Within ML-r²SCAN+rVV10 with HSE06 band edges, CuPd(110)/corundum-type In2O3(0001) is found to have an n-type SBH of 0.2 eV. Al(001)/BiOCl(001) was studied in ML-r²SCAN+rVV10 with HSE06 band edges, where its n-type SBH equals 0.0 eV. Within ML-r²SCAN+rVV10 with HSE06 band edges, Ni(111)/MgTiO3(0001) is found to have an n-type SBH of 2.1 eV. Within ML-r²SCAN+rVV10 with HSE06 band edges, Ru(0001)/LaScO3(010) is found to have an n-type SBH of 3.0 eV. Within ML-r²SCAN+rVV10 with HSE06 band edges, Tl(0001)/Ca-terminated CaZrO3(010) is found to have an n-type SBH of 2.2 eV. Within ML-r²SCAN+rVV10 with HSE06 band edges, Sb(0001)/LiTaO3(10−10) is found to have an n-type SBH of 1.8 eV. CuZn(110)/ZnAl2O4(001) was studied in ML-r²SCAN+rVV10 with HSE06 band edges, where its n-type SBH equals 2.7 eV. CuAu(101)/rutile-type GeO2(101) was studied in ML-r²SCAN+rVV10 with HSE06 band edges, where its n-type SBH equals 0.6 eV. Within ML-r²SCAN+rVV10 with HSE06 band edges, Fe(110)/GaPO4(01−12) is found to have an n-type SBH of 2.6 eV. Within ML-r²SCAN+rVV10 with HSE06 band edges, TiN(001)/polar orthorhombic hafnia-type HfO2(110) is found to have an n-type SBH of 2.0 eV. Mg(0001)/rutile-type SiO2(100) was studied in ML-r²SCAN+rVV10 with HSE06 band edges, where its n-type SBH equals 1.9 eV. Within ML-r²SCAN+rVV10 with HSE06 band edges, Ag(001) on BaWO4(101) (scheelite structure) is found to have an n-type SBH of 2.7 eV. Within ML-r²SCAN+rVV10 with HSE06 band edges, Ba(110)/Sc2Si2O7(110) is found to have an n-type SBH of 0.9 eV. Ca(111)/Hf-terminated SrHfO3(010) was studied in ML-r²SCAN+rVV10 with HSE06 band edges, where its n-type SBH equals 0.8 eV. Re(0001) on AlPO4(10−12) (berlinite structure) was studied in ML-r²SCAN+rVV10 with HSE06 band edges, where its n-type SBH equals 2.9 eV. Ir(111)/SrO-terminated SrTiO3(001) was studied in ML-r²SCAN+rVV10 with HSE06 band edges, where its n-type SBH equals 1.8 eV.